Learned estimates of DFT results for possibly hypothetical materials.

Compound; Space group; Case; Functional; Result
NiRuNbO₆; P-31c; at 300 K; ML-r2SCAN+U; lattice thermal conductivity 5.2 W/(m K)
lanthanum oxyorthosilicate; P4₂/mnm; -; ML-DD-r2SCANH with spin-orbit coupling; excess of the least direct gap over the band gap by DD-r2SCANH 0.025 eV